SrSn(001) on top of Zn<sub>3</sub>P<sub>2</sub>(100) was studied in ML-r2SCAN+rVV10 with HSE06 band edges (remark: this method failed a lab check), where its barrier height Φ<sub>Bn</sub> equals 0.8 eV.

Within ML-r2SCAN+rVV10 with HSE06 band edges, Zr(10-10) on top of Sc<sub>2</sub>O<sub>3</sub>(100) (remark: this method failed a lab check) is found to have a barrier height Φ<sub>Bn</sub> of 1.0 eV.